Surrogate-model predictions

Formula, Space group, System, Theory, Remark, Result
diamond cubic Si, Fd-3m, Na interstitial immediately neighbouring a single Cl interstitial, ML-HSE06, shallow levels aren't counted, transition level for +2/+1 relative to the VBM 0.7 eV
Al2O3, C2/m, "vacancy-mediated tellurium diffusion, θ-phase, on O's site, paired with a vacancy of O, charge 0", ML-predicted r2SCAN, -, activation energy for migration 4.35 eV
quartz (SiO2), P3221, Cd on Si's site next to a vacancy of Si, ML-HSE06, -, binding energy of the pair in charge state 0 3.35 eV
HfO2, Pca21, nearest-neighbour configuration of one N atom in an interstitial position and interstitial Mn, ML-estimated HSE06, shallow levels aren't counted, E(0/-1) − E_VBM 4.14 eV
germanium, -, La in place of one Ge atom next to S in place of one Ge atom, surrogate HSE06, -, pair binding energy at total charge +1 1.71 eV
BN, F-43m, "interstitially diffusing Ru, q = +2, zinc-blende", ML-estimated HSE06, -, activation energy for migration 3.36 eV
AlAs, F-43m, "Te interstitial carrying total charge 0, zinc-blende", ML-predicted r2SCAN, -, migration enthalpy 1.1 eV
zinc-blende ZnS, F-43m, Sr atom occupying a Zn site beside Na substituting for Zn, surrogate HSE06, -, neutral-state association energy 0.17 eV